Estimated by a model fitted to DFT

Task: estimate the ML-estimated r2SCAN+rVV10 result for P63/mmc Hf(10-10) on P42/mnm MoO2(001).
Answer: interface separation energy 4.3 J/m^2

Q: What does ML-estimated r2SCAN+rVV10 give for Pnma BaCl2(100) on Pm-3m CsPbF3(100)?
A: The interface separation energy is 0.4 J/m^2.

Q: What does ML-estimated r2SCAN+rVV10 give for Ir(111) bonded to Si3N4(10−10) (β-silicon nitride structure) (remark: this method failed its lab check)?
A: The work of interfacial separation per unit area is 2.4 J/m^2.

Task: estimate the ML-estimated r2SCAN+rVV10 result for Fd-3m LaRh2(111) on P63/mmc MoS2(0001) (remark: this method failed a lab check: work of separation).
Answer: interface separation energy 1.5 J/m^2

Task: estimate the ML-estimated r2SCAN+rVV10 result for Pd2Si(11-21) on top of Pa(110).
Answer: interface separation energy 3.5 J/m^2

Q: What does ML-estimated r2SCAN+rVV10 give for P63/mmc Er(10-10) on Pm-3m TbMg(110)?
A: The interface separation energy is 2 J/m^2.

Q: What does ML-estimated r2SCAN+rVV10 give for Ti3SiC2(0001) on top of OsAl2(101) (remark: this method failed a lab check: work of separation)?
A: The interface separation energy is 3.8 J/m^2.

Task: estimate the ML-estimated r2SCAN+rVV10 result for Pd7Se4(110) on top of Na(110).
Answer: interface separation energy 1.7 J/m^2

Q: What does ML-estimated r2SCAN+rVV10 give for Fm-3m Pt(111) on I-42d AgGaS2(103) (remark: this method failed a lab check: work of separation)?
A: The interface separation energy is 2.3 J/m^2.

Q: What does ML-estimated r2SCAN+rVV10 give for BPO4(100) on top of KCl(100)?
A: The interface separation energy is 0.2 J/m^2.

Q: What does ML-estimated r2SCAN+rVV10 give for Im-3m Nb(111) on R-3m PtCoO2(0001)?
A: The interface separation energy is 6 J/m^2.

Q: What does ML-estimated r2SCAN+rVV10 give for WSi2(110) on top of Ta(110)?
A: The interface separation energy is 5.3 J/m^2.